Throughout this document, values are a machine-learned model's estimates of what the named functional would produce, not calculations or measurements. Some random noise has been added.

The surrogate r2SCAN result for the bulk-to-interface transfer energy (dopant energy at the best interface site minus that in the semiconductor) of an interstitial copper atom sitting between the Hf0.7Al0.3O1.59N0.18 film and the SiGe(100) surface (remark: an idealized interface; a learned potential made the glass) is -0.8 eV.
In the surrogate r2SCAN description of sulfur at a site normally held by Si at the junction of Pd3Sn (relaxed from COD 9004160) and SiGe(110) (remark: an idealized interface), the dopant segregation energy is -2.0 eV.
What does surrogate HSE06 give for the E_bind (neutral pair from neutral constituents, isolated defects minus complex) of the Na–Mn complex (Na(i)–Mn(i)) in cubic scandium sesquioxide? 0.3 eV.
What does surrogate r2SCAN give for the interface segregation energy of an interface between ScRh and Si(100) containing an extra gold atom between lattice sites (remark: an idealized interface)? -3.1 eV.
For the OsB2/Ge(100) interface with the silver interstitial (remark: an idealized interface), the segregation energy (dopant energy at the best interface site minus that inside the semiconductor) expected from surrogate r2SCAN is -1.7 eV.
At the surrogate HSE06 level, the binding energy (neutral pair from neutral constituents, isolated defects minus complex) for the niobium-manganese pair (Nb(i)–Mn(Cu)) in cuprite (Cu2O) is 1.61 eV.
Within surrogate HSE06, the binding energy (positive if they attract) (between neutral defects) for a germanium–zirconium defect pair (Ge_Cu–Zr_i) in cuprite Cu2O comes to 1.52 eV.
For a lithium interstitial defect neighboring fluorine at the oxygen position in anatase TiO₂ (I4₁/amd), the surrogate HSE06 binding energy for neutral defects (> 0 is attractive) is 0.1 eV.
The table lists the surrogate r2SCAN dopant segregation energy (positive if the dopant prefers the semiconductor interior to every interface site) for the Mg_Si substitutional defect in the interfacial region of NbIr (relaxed from COD 2310164)/SiGe(100) (remark: an idealized interface) as -2.1 eV.
Result for a vacancy with three As and one Ge on neighbouring lattice sites in silicon-I, surrogate HSE06 level, total neutral-cluster binding energy: 5.7 eV.
The surrogate r2SCAN number for the interface segregation energy (referenced to the dopant inside the semiconductor, negative if the best interface site attracts it) of aluminum occupying one Si site located at the Si(110)/VN (rock salt) boundary (remark: an idealized interface) is -2.3 eV.
The interface segregation energy (lowest-energy interface site minus semiconductor bulk site) for one silver atom in an interstitial position at the plane of contact between Sc3Si5 and SiGe(110) (remark: an idealized interface), according to surrogate r2SCAN, is -2.3 eV.
What does surrogate HSE06 give for the binding energy (positive if they attract) (between neutral defects) of the (Ni$_\text{Si}$ + Cr$_\text{Si}$) complex in zinc-blende SiGe (an ordered alloy)? 0.36 eV.
As for Pb(001) bonded to MnP-structured NiSi(111) with fluorine impurities at 4.4e14 cm⁻² in between (remark: not checked against measurements), the work of separation after relaxation with surrogate r2SCAN comes out at about 0.8 J/m².
For the binding energy (positive if they attract) (between neutral defects) of a defect pair of the Cl interstitial and Fe on the Sc site in cubic Sc2O3 (Ia-3), surrogate HSE06 yields 1.6 eV.
In surrogate HSE06, the incremental binding energy (separate cluster and interstitial minus the combined complex, all neutral) associated with one tantalum atom in an interstitial position bound to a vacancy with one Sn on neighbouring lattice sites in diamond cubic silicon is about 2.7 eV.
